Rough figures, taken from calculations and perturbed at random

approximate HSE06 hybrid DFT predicts that Mg replacing Hf adjacent to Si replacing Hf in baddeleyite-type HfO2 (remark: the host may rearrange around Mg_Hf–Si_Hf(0)) has a (0/2-) CTL above the VBM of 1.51 eV.